Compound & Space group & Functional & Bare plasma frequency ω$_{pl}$ [eV] \\
\hline
Sr$_8$In$_3$GaNi$_2$Rh & #216 & ML-DFT-r2SCAN & 1.97 \\
intermetallic LaWGa$_3$ & #63 & ML-DFT-r2SCAN & 2.73 \\
intermetallic Ni$_4$Zn$_5$Al & #12 & ML-DFT-r2SCAN & 5.65 \\
chromium tin telluride (Cr$_2$SnTe$_6$) & #162 & ML-r²SCAN+rVV10 & 2.74 \\